Surrogate-model predictions

{"compound": "Ti3Al (0001)/RbLuO2 (0001) interface", "method": "ML-predicted r2SCAN+rVV10", "remark": "this method failed a lab check: work of separation", "work of separation [J/m²]": 0.48}
{"compound": "NbC (100)/Zr2Si (001) interface", "method": "ML-predicted r2SCAN+rVV10", "work of separation [J/m²]": 3.16}
{"compound": "Ca2Nb2O7 (110)/NaBr (110) interface", "method": "ML-predicted r2SCAN+rVV10", "work of separation [J/m²]": 0.36}
{"compound": "ScNi2 (111)/RuAl2 (101) interface", "method": "ML-predicted r2SCAN+rVV10", "remark": "this method failed a lab check: work of separation", "work of separation [J/m²]": 4.24}
{"compound": "SiS2 (010)/CsPbCl3 (100) interface", "method": "ML-predicted r2SCAN+rVV10", "work of separation [J/m²]": 0.3}
{"compound": "RuO2 (101)/Os (10-10) interface", "method": "ML-predicted r2SCAN+rVV10", "work of separation [J/m²]": 3.47}
{"compound": "TiN(001) on CeO2(110) (fluorite structure)", "method": "ML-predicted r2SCAN+rVV10", "remark": "this method failed a lab check: a work of adhesion's change between two substrates", "work of separation [J/m²]": 1.99}
{"compound": "I-42d AgAlTe2(101) on P-4m2 InGaSb2(100) [zincblende (110)]", "method": "ML-predicted r2SCAN+rVV10", "work of separation [J/m²]": 0.55}
{"compound": "PtGe2 (010)/ZnTe (100) interface", "method": "ML-predicted r2SCAN+rVV10", "remark": "this method failed a lab check: work of separation", "work of separation [J/m²]": 0.67}
{"compound": "InTe (111)/MoSi2 (110) interface", "method": "ML-predicted r2SCAN+rVV10", "work of separation [J/m²]": 1.69}
{"compound": "C2/m CoGe(001) on Fd-3m Si(111)", "method": "ML-predicted r2SCAN+rVV10", "remark": "this method failed a lab check: work of separation", "work of separation [J/m²]": 3.37}
{"compound": "P-6m2 TaN(11-20) on Im-3m Fe(100)", "method": "ML-predicted r2SCAN+rVV10", "work of separation [J/m²]": 4.3}
{"compound": "CaMg2As2 (0001)/Mg2Si (111) interface", "method": "ML-predicted r2SCAN+rVV10", "work of separation [J/m²]": 1.59}
{"compound": "Sb2Te (0001)/Cs2GeF6 (111) interface", "method": "ML-predicted r2SCAN+rVV10", "remark": "this method failed a lab check: work of separation", "work of separation [J/m²]": 0.16}
{"compound": "Zr5Al3C (10-10)/BeTe (110) interface", "method": "ML-predicted r2SCAN+rVV10", "remark": "this method failed a lab check: work of separation", "work of separation [J/m²]": 1.28}
{"compound": "Al (001) in contact with Al2SiO5 (001) (andalusite structure)", "method": "ML-predicted r2SCAN+rVV10", "remark": "this method failed a lab check: a work of adhesion's change between two substrates", "work of separation [J/m²]": 0.84}
{"compound": "PrMg (100)/SrS2 (100) interface", "method": "ML-predicted r2SCAN+rVV10", "remark": "this method failed a lab check: work of separation", "work of separation [J/m²]": 2.75}
{"compound": "Pm-3m ThTe(110) on P42/mnm ZnF2(110)", "method": "ML-predicted r2SCAN+rVV10", "remark": "this method failed a lab check: work of separation", "work of separation [J/m²]": 1.43}
{"compound": "Li2PdO2 (011)/InGaN2 (010) [wurtzite (10-10)] interface", "method": "ML-predicted r2SCAN+rVV10", "work of separation [J/m²]": 1.06}
{"compound": "Ba2ZrO4 (001)/Cu2CdSiTe4 (001) interface", "method": "ML-predicted r2SCAN+rVV10", "work of separation [J/m²]": 0.76}
{"compound": "ThCl4 (101)/cubic SrZrO3 (110) interface", "method": "ML-predicted r2SCAN+rVV10", "work of separation [J/m²]": 1.2}
{"compound": "ZrAl3 (101)/Pt2Ge3 (100) interface", "method": "ML-predicted r2SCAN+rVV10", "work of separation [J/m²]": 3.23}
{"compound": "VH2 (110)/rhombohedral LaAlO3 (10-14) interface", "method": "ML-predicted r2SCAN+rVV10", "remark": "this method failed a lab check: work of separation", "work of separation [J/m²]": 1.64}
{"compound": "Ta2Ni (110)/Ag3Sn (001) interface", "method": "ML-predicted r2SCAN+rVV10", "work of separation [J/m²]": 3.28}
{"compound": "Ag (111)/B (11-20) interface", "method": "ML-predicted r2SCAN+rVV10", "remark": "this method failed a lab check: work of separation", "work of separation [J/m²]": 1.99}
{"compound": "NiAl (110)/cubic TaN (100) interface", "method": "ML-predicted r2SCAN+rVV10", "work of separation [J/m²]": 2.37}
{"compound": "Cr (110) in contact with Ni2Si (101) (Co2Si structure)", "method": "ML-predicted r2SCAN+rVV10", "remark": "this method has passed no lab check, and failed one on pairs that react", "work of separation [J/m²]": 4.33}
{"compound": "Na (110) in contact with OsO2 (101) (rutile structure)", "method": "ML-predicted r2SCAN+rVV10", "remark": "this method has passed no lab check, and failed one on pairs that react", "work of separation [J/m²]": 1.68}
{"compound": "NbSi2 (0001)/Bi2Te2Se (0001) interface", "method": "ML-predicted r2SCAN+rVV10", "remark": "this method failed a lab check: work of separation", "work of separation [J/m²]": 0.9}
{"compound": "P-4m2 InGaP2(112) [zincblende (110)] on Pm-3m CsPbBr3(110)", "method": "ML-predicted r2SCAN+rVV10", "work of separation [J/m²]": 0.48}
{"compound": "Ti2InN (10-10)/SnTe (100) interface", "method": "ML-predicted r2SCAN+rVV10", "remark": "this method failed a lab check: work of separation", "work of separation [J/m²]": 0.75}
{"compound": "HfN (100)/NbAu2 (10-10) interface", "method": "ML-predicted r2SCAN+rVV10", "work of separation [J/m²]": 2.83}